Surrogate-model predictions

* Ru (0001) on top of cubic ZrO₂ (111): ML-estimated r2SCAN+rVV10 (remark: this method failed a lab check: work of separation) W_sep 1.53 J/m2
* 4H SiC(10-10) on R-3m RbTmO2(0001): ML-estimated r2SCAN+rVV10 W_sep 0.49 J/m2
* Fe (110) on top of cubic BN (100): ML-estimated r2SCAN+rVV10 (remark: this method failed a lab check: work of separation) W_sep 3.45 J/m2
* cubic C (100) on top of KLaO₂ (101̄4): ML-estimated r2SCAN+rVV10 W_sep 2.18 J/m2
* TiAlN₂ (001) [rock salt (100)] on top of CuCl (110): ML-estimated r2SCAN+rVV10 (remark: this method failed a lab check: work of separation) W_sep 0.85 J/m2
* PtCoO₂ (011̄2) on top of NbRh₃ (110): ML-estimated r2SCAN+rVV10 W_sep 3.12 J/m2
* MnIr (101) on top of Cu₃Au (111): ML-estimated r2SCAN+rVV10 W_sep 3.63 J/m2
* PtSn₂ (110) on top of Ba₂ZrS₄ (001): ML-estimated r2SCAN+rVV10 (remark: this method failed a lab check: work of separation) W_sep 0.58 J/m2
* Ni₃Ge (111) on top of LaB₆ (111): ML-estimated r2SCAN+rVV10 W_sep 2.48 J/m2
* NbP (101) on top of BiInO₃ (010): ML-estimated r2SCAN+rVV10 (remark: this method failed a lab check: work of separation) W_sep 2.38 J/m2
* Pm-3m Pd3Sn(110) on R-3m LiRhO2(10-14): ML-estimated r2SCAN+rVV10 (remark: this method failed a lab check: work of separation) W_sep 1.88 J/m2
* Fm-3m ThP(100) on Fm-3m LiCl(100): ML-estimated r2SCAN+rVV10 (remark: this method failed a lab check: work of separation) W_sep 0.46 J/m2
* NiSi₂ (110) on top of CoAl (100): ML-estimated r2SCAN+rVV10 W_sep 4.85 J/m2
* TbHg (100) on top of Cu₃VS₄ (100): ML-estimated r2SCAN+rVV10 (remark: this method failed a lab check: work of separation) W_sep 2.54 J/m2
* InBi (001) on top of ZnP₂ (001): ML-estimated r2SCAN+rVV10 (remark: this method failed a lab check: work of separation) W_sep 0.69 J/m2
* IrGe₄ (0001) on top of Mg (101̄0): ML-estimated r2SCAN+rVV10 W_sep 2.17 J/m2